# Neural-network predictions

According to ML-r²SCAN, orthorhombic Ba2Ge (space group Pnma, orthorhombic) has an E-modulus of 31 GPa.

According to ML-r²SCAN+rVV10, orthorhombic Hf3Te2Rh3S2 (space group Cmcm, orthorhombic) has an E-modulus of 91 GPa.